CoAgIBr3 (P1) | ML-r2SCAN+rVV10 | valence-band hole effective mass: 1.99 m_e
P212121 As2O5(101) on P63/mmc YOF(0001) | ML-r2SCAN+rVV10 with HSE06 band edges | valence band offset ΔEv (positive if lower in YOF): -1.13 eV
Cs2Mg3S4 (Pm) | ML-r2SCAN+rVV10 | average electron effective mass: 0.33 m_e
Sn2Sc2FeN5 (C2/m) | ML-r2SCAN meta-GGA | G-modulus: 91 GPa
FeIn7Cu16S32 (C2) | ML-r2SCAN meta-GGA | predicted VBM–CBM gap: 0.00 eV
WBaGe (P63/mmc) | ML-r2SCAN meta-GGA | enthalpy of formation: -0.07 eV per atom
LaVO4 (I41/amd), La migration by the interstitial mechanism, charge: 3, path: the easiest | ML-HSE06 on a learned potential's paths | migration energy: 0.28 eV
Ag6Ge2O7 (P21), (001) surface | ML-r2SCAN meta-GGA | E_vac − E_VBM: 5.88 eV